Surrogate-model predictions

surrogate r2SCAN+rVV10 predicts that Y2BiO2 (001)/Cu3TaS4 (100) (remark: this method failed a lab check: work of separation) has a work of separation of 2 J/m². surrogate r2SCAN+rVV10 predicts that HfRu (110)/BaAgSb (10-10) (remark: this method failed a lab check: work of separation) has a work of separation of 1.5 J/m².